These calculated values have been blurred a little, so none is exact.

The approximate DFT (r2SCAN) prediction for the (0/-) thermodynamic transition level above the valence band edge of the N<sub>O</sub>–Na<sub>Cu</sub> center in Cu<sub>2</sub>O (#224) is about 0.52 eV.
The approximate hybrid DFT (HSE06) functional places the (4+/3+) thermodynamic transition level above the valence band edge for the N<sub>O</sub>–F<sub>i</sub> center in monoclinic ZrO<sub>2</sub> (#14) (remark: N_O–F_i(+4) can rearrange into a lower defect; the host may rearrange around N_O–F_i(+4); N_O–F_i(+3) can rearrange into a lower defect; the host may rearrange around N_O–F_i(+3); N_O–F_i can rearrange into a lower defect) at 0.92 eV.
When the As<sub>Ga</sub>–Cu<sub>Ga</sub> center in zinc blende GaAs is treated with approximate DFT (r2SCAN), the (0/-) thermodynamic transition level above the valence band edge is about 0.6 eV.
Approximate PBE0 | Al on Si's site next to Ga on Si's site in alpha-quartz SiO2 (P3221) | (-/2-) thermodynamic transition level above the valence band edge | 3.62 eV
Q: What is the approximate DFT (r2SCAN) (2-/3-) thermodynamic transition level above the valence band edge for the Sc<sub>Hf</sub>–Ti<sub>Hf</sub> center in monoclinic HfO<sub>2</sub>? A: about 4.47 eV.
Our approximate PBE0 estimate of the (3-/4-) thermodynamic transition level above the valence band edge for a vacancy of Be next to a vacancy of Be in wurtzite BeO (P63mc) (remark: v_Be–v_Be(-3) may not be converged; v_Be–v_Be(-4) may not be converged; v_Be–v_Be can rearrange into a lower defect) is 4.65 eV.
The value we adopt for the approximate PBE0 (3+/2+) thermodynamic transition level above the valence band edge of the Ca<sub>Hf</sub>–W<sub>Hf</sub> center in monoclinic HfO<sub>2</sub> (remark: the host may rearrange around Ca_Hf–W_Hf(+3); the host may rearrange around Ca_Hf–W_Hf(+2)) is about 0.9 eV.
The approximate hybrid DFT (HSE06) number for the (0/-) thermodynamic transition level above the valence band edge of the Y<sub>Ca</sub>–V<sub>F</sub> center in cubic CaF<sub>2</sub> is 9.1 eV.
In this work, the (+/0) thermodynamic transition level above the valence band edge for the Sr<sub>Hf</sub>–Y<sub>Zr</sub> center in ordered Hf<sub>0.5</sub>Zr<sub>0.5</sub>O<sub>2</sub> (#7, alloy with ordered site occupancy) (remark: the host may rearrange around Sr_Hf–Y_Zr(+1); the host may rearrange around Sr_Hf–Y_Zr(0)) at the approximate hybrid DFT (HSE06) level is 0.78 eV.
Applied to the Al<sub>Zr</sub>–N<sub>O</sub> center in ordered Hf<sub>0.5</sub>Zr<sub>0.5</sub>O<sub>2</sub> (#7, alloy with ordered site occupancy), approximate DFT (r2SCAN) gives the (+/-) thermodynamic transition level above the valence band edge as 1.51 eV.
Estimated (-/2-) thermodynamic transition level above the valence band edge for the Mg<sub>Hf</sub>–Li<sub>i</sub> center in monoclinic HfO<sub>2</sub> (remark: at or just beyond a band edge in HSE06) (approximate hybrid DFT (HSE06)): 5.79 eV.
